# Learned estimates of DFT results for materials that may not exist

[ML-r2SCAN+rVV10] tetragonal Ca2SnBiN(1 0 3) surface in P4/mmm: electron work function = 3.39 eV
[ML-HSE06+SOC] In0.75Ga0.25As0.625Sb0.375/InAs interface on CdTe(110) (remark: this method failed a lab check): CBO (second layer − the first layer) = -0.18 eV
[ML-G0W0 with spin-orbit coupling] cubic CePtSb in F-43m: predicted band gap = 0.44 eV
[ML-r2SCAN] monoclinic Y2Ti3Si4 in P21/c: predicted band gap = 0.00 eV
[ML-HSE06] tetragonal lead-tin yellow type I (Pb2SnO4) in P42/mbc (remark: without LO-TO splitting): ω_max(Γ) = 630 cm^-1
[ML-r2SCAN+rVV10 with HSE06 band edges] Pm-3m Ca3BiN(110) on Pnma CaSnO3(001): VBO (film − the substrate) = 4.22 eV
[ML-r2SCAN with HSE06 band edges] orthorhombic DyAgSe2 in P212121, V_Se, at the defect's most favorable μ limit (remark: further charges may be stable): defect formation energy at mid-gap = 2.59 eV
[ML-r2SCAN+rVV10] gallium-I, dilute limit of Co doping: E_sol relative to the pure solute element = 0.41 eV
[ML-HSE06] orthorhombic Sr14TiTe8Se8 in Fdd2: predicted band gap = 1.93 eV
[ML-r2SCAN] orthorhombic RuOF3 in P212121: average electron effective mass = 7.4 m_e
[ML-r2SCAN+rVV10] amorphous In26Te19Se55 (at.%) (remark: a learned potential made the glass): Young's modulus = 26.1 GPa
[ML-r2SCAN+rVV10] amorphous Ge74Ti20N6 oxide (remark: a learned potential made the glass): E_form = -2.03 eV per atom